Rough figures, taken from calculations and perturbed at random

1. wurtzite AlN (P63mc), nearest-neighbour configuration of the Be_Al substitutional defect and one Zr atom in place of a host Al atom: approximate HSE06 ε(0/-1) − E_V 4.75 eV
2. wurtzite ZnO, vacant O site next to a V_O vacancy: approximate HSE06 (remark: v_O–v_O(+4) may not be converged) energy of the +4/+2 transition above the valence band top 0.8 eV